Estimates for ideal, clean interfaces

ML-predicted r2SCAN+rVV10 gives a ScGe(111)/Ru5Si3(010) junction an ideal work of separation (W_sep) of 3.06 J m-2. ML-predicted r2SCAN+rVV10 predicts that an Ag3Sn(001)/WC(11-20) junction has an ideal work of separation (W_sep) of 2.39 J m-2.